Machine-learning estimates, not calculations

- 3C-SiC in F-43m, O in place of one C atom beside Ga replacing a C atom: ML-predicted HSE06 energy gain upon Ga_C(0) + O_C(+2) → Ga_C–O_C(+2) 0.64 eV
- HfSiO4 in I41/amd, Cd on Si's site next to Y on Hf's site: ML-predicted HSE06 binding energy of the +1 complex 0.55 eV
- wurtzite AlN in P63mc, As on N's site next to interstitial Li: ML-predicted HSE06 charge-conserving binding energy for As_N(+3) + Li_i(+1) → As_N–Li_i(+4) -0.9 eV
- wurtzite GaN, nearest-neighbor pair of a Mn_i interstitial and copper in place of one gallium atom: ML-HSE06 binding energy evaluated at the conduction band's bottom 1.15 eV